According to ML-r²SCAN, MoHg7As7P6 (R3, No. 146) has a bulk elastic modulus of 22 GPa.